A fitted model's guesses for real and hypothetical materials

Within ML-r2SCAN meta-GGA, LiSSr in No. 129 is found to have a bulk modulus of 37.2 GPa. Within ML-r2SCAN+U+rVV10, NiO6Y2Zn in No. 148 is found to have a shear modulus of 60 GPa.